Learned estimates of DFT results for materials that may not exist:

[ML-r²SCAN+rVV10] amorphous (B₂O₃)₀.₇₈(PbO)₀.₁₆₅(Nb₂O₅)₀.₀₅₅ (remark: a learned potential made the glass): elastic modulus (E) = 36.0 GPa